Estimated by a model fitted to DFT

[ML-estimated r2SCAN+rVV10] film of molybdenum diboride (10-14) [R-3m] on zirconium tritelluride (10-1) [P21/m]: ideal work of separation (W_sep) = 1.4 J/m²
[ML-estimated r2SCAN+rVV10] F-43m CdTe(110) on Fm-3m K2S(111): ideal work of separation (W_sep) = 0.2 J/m²
[ML-estimated r2SCAN+rVV10] film of trititanium aluminide (0001) [P63/mmc] on platinum(110) [Fm-3m]: ideal work of separation (W_sep) = 5.8 J/m²
[ML-estimated r2SCAN+rVV10] film of NbIr(100) [P4/mmm] on zinc fluoride (100) [P42/mnm] (remark: this method failed a lab check: work of separation): ideal work of separation (W_sep) = 2.2 J/m²
[ML-estimated r2SCAN+rVV10] film of V3Ge(110) [Pm-3n] on NbIr3(111) [Pm-3m]: ideal work of separation (W_sep) = 5.2 J/m²
[ML-estimated r2SCAN+rVV10] barium(110) on a hafnium nitride (110) (rock salt type) substrate (remark: this method has passed no lab check, and failed one on pairs that react): separation work = 2.1 J/m²
[ML-estimated r2SCAN+rVV10] Pm-3m NbIr3(110) on Pnnm FeAs2(010) (remark: this method failed a lab check: work of separation): ideal work of separation (W_sep) = 3.2 J/m²
[ML-estimated r2SCAN+rVV10] Pm-3m TmAu(100) on P-1 HfZrO4(101) [baddeleyite (-101)] (remark: this method failed a lab check: work of separation): ideal work of separation (W_sep) = 2.3 J/m²
[ML-estimated r2SCAN+rVV10] film of LaRu2(100) [Fd-3m] on iron platinum (100) [P4/mmm]: ideal work of separation (W_sep) = 3.9 J/m²
[ML-estimated r2SCAN+rVV10] film of YPt2(110) [Fd-3m] on Mo3Al2C(110) [P4132]: ideal work of separation (W_sep) = 3.9 J/m²
[ML-estimated r2SCAN+rVV10] Cmce FeSi2(010) on R-3m CuAlO2(01-12): ideal work of separation (W_sep) = 1 J/m²
[ML-estimated r2SCAN+rVV10] P6/mmm HfB2(0001) on R-3m B6As(01-12) (remark: this method failed a lab check: work of separation): ideal work of separation (W_sep) = 5.2 J/m²
[ML-estimated r2SCAN+rVV10] film of tungsten disilicide (110) [I4/mmm] on yttrium oxyfluoride (0001) [R-3m] (remark: this method failed a lab check: work of separation): ideal work of separation (W_sep) = 0.6 J/m²
[ML-estimated r2SCAN+rVV10] film of CaAgAs(10-10) [P-62m] on Cs2Se3(110) [Cmc21]: ideal work of separation (W_sep) = 0.9 J/m²
[ML-estimated r2SCAN+rVV10] AgMg(110) on NaF(110) (rock salt structure) (remark: this method failed a lab check: a work of adhesion's change between two substrates): separation work = 0.8 J/m²
[ML-estimated r2SCAN+rVV10] R-3 MgTiO3(01-12) on C2/c Nb2O5(100): ideal work of separation (W_sep) = 2.5 J/m²
[ML-estimated r2SCAN+rVV10] film of titanium aluminide (001) [P4/mmm] on lanthanum indate (110) [Pnma] (remark: this method failed a lab check: work of separation): ideal work of separation (W_sep) = 3.5 J/m²
[ML-estimated r2SCAN+rVV10] film of niobium diantimonide (20-1) [C2/m] on TaRu(101) [P4/mmm]: ideal work of separation (W_sep) = 3.2 J/m²
[ML-estimated r2SCAN+rVV10] film of tin sesquisulfide (001) [Pnma] on silver zinc tin sulfide (110) [I-42m]: ideal work of separation (W_sep) = 0.3 J/m²
[ML-estimated r2SCAN+rVV10] film of tellurium dioxide (101) [P41212] on lanthanum bromide (11-20) [P63/m]: ideal work of separation (W_sep) = 0.2 J/m²
[ML-estimated r2SCAN+rVV10] P63/mmc Hf(10-10) on Ibam Ba2ZnAs2(010) (remark: this method failed a lab check: work of separation): ideal work of separation (W_sep) = 1.3 J/m²
[ML-estimated r2SCAN+rVV10] film of magnesium(10-11) [P63/mmc] on thallium(10-10) [P63/mmc]: ideal work of separation (W_sep) = 1.1 J/m²
[ML-estimated r2SCAN+rVV10] film of Hf2Ge(211) [I4/mcm] on platinum manganese (110) [P4/mmm]: ideal work of separation (W_sep) = 3.7 J/m²
[ML-estimated r2SCAN+rVV10] film of Ba2Nb5O9(001) [P4/mmm] on AlInP2(001) [P-4m2] [zincblende (100)] (remark: this method failed a lab check: work of separation): ideal work of separation (W_sep) = 1.3 J/m²